Estimated by a model fitted to DFT

Task: estimate the estimated r2SCAN+rVV10 result for Pm-3m MgPd(111) on Pm-3m TbZn(110).
Answer: W_sep 2.62 J/m^2

Task: estimate the estimated r2SCAN+rVV10 result for a Pt(110)/ScAl3(100) stack.
Answer: W_sep 5.55 J/m^2